These calculated values have been blurred a little, so none is exact

orthorhombic yttrium fluoride, diffusion of interstitial Mo, charge state +2, unpaired electrons: 2 by approximate DFT-HSE06 -> migration barrier (along [0 1 0]) 1.69 eV
rhombohedral yttrium oxyfluoride, diffusion of interstitial In, charge state +1 by approximate DFT-r2SCAN -> migration barrier (within the (0 0 1) plane) 1.17 eV
garnet YAG, diffusion of interstitial C, charge state +4 by approximate DFT-r2SCAN -> migration barrier (in all three dimensions) 2.02 eV
rock-salt magnesium oxide, diffusion of interstitial Br, charge state -1 by approximate DFT-HSE06 -> migration barrier (in all three dimensions) 1.38 eV
zinc-blende gallium phosphide, diffusion of interstitial Pd, charge state 0 by approximate DFT-r2SCAN -> migration barrier (in all three dimensions) 0.59 eV
NiSi2 (Fm-3m), Ge migration by the vacancy mechanism, fluorite-type, on Ni's site, paired with a vacancy of Ni by approximate DFT-r2SCAN (remark: In r2SCAN the search met a form with two or more host atoms on other elements' sites, 3.1 eV under the path's top) -> migration barrier (in all three dimensions) 3.73 eV
bixbyite indium(III) oxide, Va_O-mediated N_O diffusion, charge state +1 by approximate DFT-r2SCAN -> migration barrier (in all three dimensions) 1.68 eV
θ-aluminum oxide, diffusion of interstitial Pd, charge state +2 by approximate DFT-HSE06 -> migration barrier (along [0 1 0]) 1.45 eV
SiC (P63mc), P migration by the interstitial mechanism, 4H, charge -1 by approximate DFT-r2SCAN -> migration barrier (within the (0 0 1) plane) 1.53 eV
monoclinic hafnia, diffusion of interstitial Pd, charge state 0 by approximate DFT-HSE06 -> migration barrier (within the (1 0 0) plane) 3.03 eV
hcp titanium, diffusion of interstitial C by approximate DFT-r2SCAN -> migration barrier (within the (0 0 1) plane) 1.78 eV
zinc-blende indium phosphide, diffusion of interstitial H, charge state +1 by approximate DFT-r2SCAN -> migration barrier (in all three dimensions) 1.2 eV
orthorhombic disilicon dinitride oxide, Va_N-mediated F_N diffusion, charge state +3 by approximate DFT-r2SCAN (remark: r2SCAN's barrier changed by -0.31 eV from the smaller supercell to the larger, so it may not be converged in the cell's size; The guest and the vacancy have formal charges of one sign, so they may repel, and be kept together only by the definition; At the highest saddle the closed shell isn't the lowest electronic state) -> migration barrier (along [0 1 0]) 3.73 eV
bulk 2H-molybdenum disulphide, diffusion of interstitial Pt, charge state 0 by approximate DFT-r2SCAN (remark: r2SCAN's barrier changed by -0.10 eV from the smaller supercell to the larger, so it may not be converged in the cell's size) -> migration barrier (within the (0 0 1) plane) 1.06 eV
rutile germania, diffusion of interstitial Sn, charge state +2 by approximate DFT-r2SCAN (remark: r2SCAN's barrier changed by -0.31 eV from the smaller supercell to the larger, so it may not be converged in the cell's size; In r2SCAN, at the highest saddle, a mostly filled level lies 0.25 eV above the host's conduction edge, so with that method's gap the defect may not hold this charge there) -> migration barrier (within the (0 0 1) plane) 3.46 eV
diamond-cubic silicon, diffusion of interstitial Pt, charge state 0 by approximate DFT-r2SCAN -> migration barrier (in all three dimensions) 0.37 eV
TiO2 (I41/amd), La migration by the interstitial mechanism, anatase, charge +3 by approximate DFT-r2SCAN -> migration barrier (within the (0 0 1) plane) 1.52 eV
ordered ferroelectric Hf0.5Zr0.5O2, diffusion of interstitial Pd, charge state 0 by approximate DFT-r2SCAN -> migration barrier (along [1 0 0]) 1.02 eV
ZnSe (F-43m), Ni migration by the interstitial mechanism, zinc-blende, charge 0 by approximate DFT-HSE06 -> migration barrier (in all three dimensions) 0.03 eV
ordered crystalline IGZO, diffusion of interstitial Ca, charge state +2 by approximate DFT-HSE06 -> migration barrier (along [0 1 0]) 1.27 eV
wurtzite gallium nitride, Va_Ga-mediated B_Ga diffusion, charge state -3 by approximate DFT-HSE06 -> migration barrier (in all three dimensions) 2.15 eV
Ru (P63/mmc), Ag migration by the vacancy mechanism, hcp, on Ru's site, paired with a vacancy of Ru by approximate DFT-r2SCAN -> migration barrier (in all three dimensions) 2.67 eV
zinc-blende aluminum arsenide, Va_As-mediated N_As diffusion, charge state -1 by approximate DFT-r2SCAN -> migration barrier (in all three dimensions) 2.24 eV
zinc-blende gallium antimonide, diffusion of interstitial P, charge state -1 by approximate DFT-r2SCAN (remark: The final single points moved r2SCAN's barrier by +0.25 eV, so it depends on the k-points, or on which electronic state a run finds) -> migration barrier (in all three dimensions) 0.53 eV
ZnO (P63mc), Au migration by the interstitial mechanism, wurtzite, charge +1 by approximate DFT-r2SCAN -> migration barrier (in all three dimensions) 0.65 eV